Surrogate-model predictions

Be(0001) coating on TaN-terminated TaN(10−11) (tungsten carbide structure) by ML-predicted r²SCAN+rVV10 (remark: this method has passed no lab check, and failed one on pairs that react) => interfacial cleavage energy 3.37 J m-2
P63/mmc La(0001) on F-43m ScAuSn(100) by ML-predicted r²SCAN+rVV10 (remark: this method failed a lab check: work of separation) => work of separation (WoS) 2.27 J m-2
hexagonal ZnO(10-10) with a hexagonal ZrNi3(10-10) overlayer by ML-predicted r²SCAN+rVV10 (remark: this method failed a lab check: work of separation) => work of separation (WoS) 2.9 J m-2
cubic GaSb(111)B with a cubic InP(111)B overlayer by ML-predicted r²SCAN+rVV10 => work of separation (WoS) 1.52 J m-2
α-Ta(100) with a tetragonal Ta5Si3(110) overlayer by ML-predicted r²SCAN+rVV10 => work of separation (WoS) 4.56 J m-2
monoclinic Zn3Mo2O9(101) with a K2NiF4-type Ba2ZrS4(001) overlayer by ML-predicted r²SCAN+rVV10 => work of separation (WoS) 0.74 J m-2
cubic TiN(100) with a face-centered cubic Pd(110) overlayer by ML-predicted r²SCAN+rVV10 => work of separation (WoS) 2.58 J m-2
Pm-3m TmTl(110) on I41/a BaWO4(101) by ML-predicted r²SCAN+rVV10 (remark: this method failed a lab check: work of separation) => work of separation (WoS) 0.97 J m-2
tetragonal Mo2B(001) with a hexagonal ScB2(11-20) overlayer by ML-predicted r²SCAN+rVV10 => work of separation (WoS) 4.5 J m-2
Mg(0001) on Zr-ended SrZrO3(101) (orthorhombic perovskite structure) by ML-predicted r²SCAN+rVV10 (remark: this method failed a lab check: a work of adhesion's change between two substrates) => interfacial cleavage energy 0.91 J m-2
cubic KBr(100) with an orthorhombic CaBr2(010) overlayer by ML-predicted r²SCAN+rVV10 => work of separation (WoS) 0.15 J m-2
SiO2(100) (I-42d) with an orthorhombic Ca2Si(001) overlayer by ML-predicted r²SCAN+rVV10 => work of separation (WoS) 3.13 J m-2
trigonal SrMg2As2(10-11) with a cubic TmAu(111) overlayer by ML-predicted r²SCAN+rVV10 (remark: this method failed a lab check: work of separation) => work of separation (WoS) 1.42 J m-2
orthorhombic MoO3(100) with a tetragonal Si3Ge(112) [diamond structure (110)] overlayer by ML-predicted r²SCAN+rVV10 => work of separation (WoS) 1.64 J m-2
Pnma Cr3C2(001) on Im-3m Cr(110) by ML-predicted r²SCAN+rVV10 => work of separation (WoS) 5.04 J m-2
monoclinic Y2Si2O7(010) with a cubic LaTe(100) overlayer by ML-predicted r²SCAN+rVV10 (remark: this method failed a lab check: work of separation) => work of separation (WoS) 0.82 J m-2
cubic YSe(100) with an orthorhombic ZrPtGe(001) overlayer by ML-predicted r²SCAN+rVV10 => work of separation (WoS) 2.04 J m-2
Fm-3m HfC(100) on Fm-3m BaS(100) by ML-predicted r²SCAN+rVV10 (remark: this method failed a lab check: work of separation) => work of separation (WoS) 0.82 J m-2
tetragonal NiSi3P4(102) with a ferroelectric orthorhombic HfO2(100) overlayer by ML-predicted r²SCAN+rVV10 => work of separation (WoS) 1.03 J m-2
Co(0001) on V2O5(001) (shcherbinaite structure) by ML-predicted r²SCAN+rVV10 (remark: this method failed a lab check: a work of adhesion's change between two substrates) => interfacial cleavage energy 1.35 J m-2
tetragonal NiF2(100) with a hexagonal NbSe2(0001) overlayer by ML-predicted r²SCAN+rVV10 (remark: this method failed a lab check: work of separation) => work of separation (WoS) 0.33 J m-2
P63/mcm Zr5Si3(10-10) on I-42d ZnSnP2(110) by ML-predicted r²SCAN+rVV10 (remark: this method failed a lab check: work of separation) => work of separation (WoS) 2.76 J m-2
Pmmn TaNi3(100) on P21/c HfO2(10-1) by ML-predicted r²SCAN+rVV10 (remark: this method failed a lab check: work of separation) => work of separation (WoS) 2.07 J m-2
orthorhombic V2C(010) with a tetragonal TaRu(101) overlayer by ML-predicted r²SCAN+rVV10 => work of separation (WoS) 4.68 J m-2
cubic PbF2(111) with a rhombohedral Sb2Te3(0001) overlayer by ML-predicted r²SCAN+rVV10 => work of separation (WoS) 0.35 J m-2
InSe(0001) (P63/mmc) with a tetragonal Ag2BaGeS4(100) overlayer by ML-predicted r²SCAN+rVV10 => work of separation (WoS) 0.25 J m-2
CuAu-type NbIr(110) with a fcc Cu(100) overlayer by ML-predicted r²SCAN+rVV10 => work of separation (WoS) 4.08 J m-2
Pm-3m Ni3Ge(100) on Pnma NiSi(001) by ML-predicted r²SCAN+rVV10 => work of separation (WoS) 4.71 J m-2
cubic NaF(100) with an orthorhombic BaPd(010) overlayer by ML-predicted r²SCAN+rVV10 (remark: this method failed a lab check: work of separation) => work of separation (WoS) 0.33 J m-2
Zr(0001) coating on Sb2O3(100) (valentinite type) by ML-predicted r²SCAN+rVV10 (remark: this method failed a lab check: a work of adhesion's change between two substrates) => interfacial cleavage energy 1.36 J m-2
tetragonal WSi2(001) with an orthorhombic SrSn(001) overlayer by ML-predicted r²SCAN+rVV10 => work of separation (WoS) 1.59 J m-2
hexagonal Ti(10-11) with a hexagonal FeSn(0001) overlayer by ML-predicted r²SCAN+rVV10 => work of separation (WoS) 4.07 J m-2